Surrogate-model predictions

| Formula | Space group | System | Method | Remark | Result |
|---|---|---|---|---|---|
| bixbyite scandium oxide | - | complex of an iron dopant on a scandium site and a titanium dopant on a scandium site | ML-HSE06 | shallow levels aren't counted | (-1/-2) level relative to the valence band maximum 5.15 eV |
| monoclinic hafnium oxide | P2₁/c | complex of a silver dopant on a hafnium site and a rhenium dopant on a hafnium site | ML-predicted HSE06 | shallow levels aren't counted | (-1/-2) level relative to the valence band maximum 3.31 eV |
| Si2N2O | Cmc21 | Li on Si's site next to interstitial H | surrogate HSE06 | shallow levels aren't counted | (+1/0) level relative to the valence band maximum 0.49 eV |
| MgO | Fm-3m | C on Mg's site next to Ti on Mg's site | estimated HSE06 | shallow levels aren't counted | (-1/-2) level relative to the valence band maximum 5.47 eV |
| wurtzite ZnO | P63mc | Cu on Zn's site next to interstitial F | ML-estimated HSE06 | shallow levels aren't counted | (0/-1) level relative to the valence band maximum 0.89 eV |
| rutile titanium dioxide | - | complex of a carbon dopant on an oxygen site and interstitial nitrogen | ML-predicted HSE06 | shallow levels aren't counted | (+5/+3) level relative to the valence band maximum 1.94 eV |
| monoclinic IGZO | P2/m | complex of a magnesium dopant on a gallium site and a manganese dopant on a zinc site, ordered alloy phase | ML-predicted HSE06 | shallow levels aren't counted | (+1/0) level relative to the valence band maximum 0.82 eV |
| HfZrO4 | Pc | Ge on Zr's site next to W on Hf's site, an ordered alloy | ML-predicted HSE06 | shallow levels aren't counted | (+2/+1) level relative to the valence band maximum 3.23 eV |
| A-lanthanum oxide | - | complex of a sulfur dopant on an oxygen site and interstitial chlorine | ML-HSE06 | shallow levels aren't counted | (+5/+3) level relative to the valence band maximum 1.29 eV |
| β-gallium oxide | - | complex of a sulfur dopant on an oxygen site and a tellurium dopant on an oxygen site | surrogate HSE06 | shallow levels aren't counted | (+4/+2) level relative to the valence band maximum 1.12 eV |
| sapphire (alumina) | - | complex of a strontium dopant on an aluminum site and interstitial carbon | surrogate HSE06 | shallow levels aren't counted | (0/-1) level relative to the valence band maximum 4.35 eV |
| aluminum nitride | - | complex of a zinc dopant on an aluminum site and interstitial nickel | surrogate HSE06 | shallow levels aren't counted | (+1/0) level relative to the valence band maximum 1.84 eV |